crystal & symmetry & system & functional & remark & ionization potential [eV] \\
\hline
Nd$_{8}$NiGa$_{7}$O$_{24}$ (neodymium nickel gallium oxide) & P$\bar{1}$, no. 2 & (001) surface plane & ML-r2SCAN+U+rVV10 & 4f levels left out & 5.9 \\
LiHgRhF$_{6}$ (lithium mercury rhodium fluoride) & P$\bar{3}$1c, no. 163 & (0001) surface plane & ML-r2SCAN+U & - & 7.1 \\
NH4BF4 & Pnma & (101) surface & ML-r2SCAN+rVV10 & - & 8.8 \\
CdLi$_{2}$SiO$_{4}$ & Pnma, no. 62 & (101) surface plane & ML-r2SCAN+rVV10 & - & 5.8 \\
KCu$_{2}$O$_{2}$ (potassium copper oxide) & Pnma, no. 62 & (201) surface plane & ML-r2SCAN+rVV10 & - & 3.6 \\
USc$_{6}$C$_{6}$ (uranium scandium carbide) & P1, no. 1 & ($\bar{1}$11) surface plane & ML-r2SCAN meta-GGA & - & 3.2 \\
KNa$_{2}$VO$_{4}$ (potassium sodium vanadium oxide) & P$\bar{1}$, no. 2 & (100) surface plane & ML-r2SCAN meta-GGA & - & 5.0 \\
AgH4F5 & I41/a & (110) surface & ML-r2SCAN meta-GGA & - & 7.5 \\
palmierite-type strontium orthovanadate & - & (10$\bar{1}$1) surface plane & ML-r2SCAN+rVV10 & - & 5.0 \\
MgRu$_{2}$Te$_{5}$ (magnesium ruthenium telluride) & P2$_{1}$, no. 4 & (10$\bar{1}$) surface plane & ML-r2SCAN+rVV10 & - & 4.7 \\
Hf$_{2}$SnO$_{6}$ (hafnium tin oxide) & C2/c, no. 15 & (31$\bar{1}$) surface plane & ML-r2SCAN meta-GGA & - & 7.2 \\
ZnS & P63/mmc & (0001) surface & ML-r2SCAN+D4 & - & 6.0 \\
GeTaN$_{3}$ & R3c, no. 161 & (0001) surface plane & ML-r2SCAN meta-GGA & - & 6.5 \\
AgOF & P2$_{1}$/c, no. 14 & (11$\bar{1}$) surface plane & ML-r2SCAN meta-GGA & - & 6.2 \\
LiMg$_{3}$BiTe$_{2}$ (lithium magnesium bismuth telluride) & Pmn2$_{1}$, no. 31 & (110) surface plane & ML-r2SCAN+rVV10 & - & 5.0 \\
Ca$_{3}$MgSe$_{4}$ (calcium magnesium selenide) & Cmmm, no. 65 & (201) surface plane & ML-r2SCAN+rVV10 & - & 5.1 \\